# Surrogate-model predictions for materials that may not exist (not calculations)

ML-r2SCAN+rVV10 predicts that BaCd2P2(3 1 0) surface (Pm) (from the bulk band edges) has an IP of 3.83 eV. ML-DFT-r2SCAN gives CaN2V(0 0 1) surface (P21/c) (from the bulk band edges) an IP of 2.92 eV. ML-DFT-HSE06 predicts that F4LiPd(1 1 1) surface (P21/c) (from the bulk band edges) has an IP of 9.28 eV. ML-DFT-r2SCAN predicts that GaP(21-30) surface (P63mc) (from the bulk band edges) has an IP of 5.36 eV. ML-DFT-HSE06 gives GeS3Sr(0 0 1) surface (C2/m) (from the bulk band edges) an IP of 5.56 eV. ML-DFT-HSE06 predicts that AsCsO3Sr(11-22) surface (P3) (from the bulk band edges) has an IP of 4.87 eV. ML-r2SCAN+U predicts that LaMnO6Te(0 1 0) surface (C2/c) (from the bulk band edges) has an IP of 5.52 eV. ML-r2SCAN+rVV10 predicts that As3Ba3STa(0 1 3) surface (Pnma) (from the bulk band edges) has an IP of 3.62 eV. ML-DFT-r2SCAN gives Mg2O5Se(1 0 0) surface (Cmcm) (from the bulk band edges) an IP of 7.07 eV. ML-DFT-HSE06 predicts that F18Li4ScTl2Y3(0 1 0) surface (Cmcm) (from the bulk band edges) has an IP of 7.77 eV. ML-r2SCAN+rVV10 gives AuRbSe3U(0 1 0) surface (Cmcm) (from the bulk band edges) an IP of 2.67 eV. ML-DFT-HSE06 predicts that AgAl2AsS2(1 0 0) surface (I-4m2) (from the bulk band edges) has an IP of 6.03 eV. ML-DFT-HSE06 predicts that SSn(0 4 1) surface (Cmcm) (from the bulk band edges) has an IP of 4.87 eV. ML-r2SCAN+rVV10 gives As3Cs2GeIn2P(0 1 0) surface (P21/c) (from the bulk band edges) an IP of 3.21 eV. ML-DFT-r2SCAN gives the (111) surface of MgIn2O4 (Fd-3m) (from the bulk band edges) an IP of 5.26 eV. ML-DFT-r2SCAN gives CaO4Pb(1 -1 0) surface (P-1) (from the bulk band edges) an IP of 6.05 eV.